Estimated by a model fitted to DFT

compound & method & work of separation (WoS) [J m-2] \\
\hline
ZnWO$_{4}$(010) (P2/c)/ThO$_{2}$(111) (Fm-3m) & ML-r2SCAN+rVV10 & 0.78 \\
TiSi(110) (Pnma)/Cs(110) (Im-3m) & ML-r2SCAN+rVV10 & 0.85 \\
Co$_{2}$Al$_{9}$(101) (P2$_{1}$/c)/Lu(10-11) (P6$_{3}$/mmc) & ML-r2SCAN+rVV10 & 3.43 \\
RbLaSe$_{2}$(10-14) (R-3m)/BaTiO$_{3}$(11-20) (R3m) & ML-r2SCAN+rVV10 & 0.64 \\